Surrogate-model predictions

{"compound": "SiC", "system": "Cd_C with a neighbouring V_C, q = +2, 3C", "method": "ML-estimated r2SCAN", "rate-limiting migration barrier [eV]": 5.63}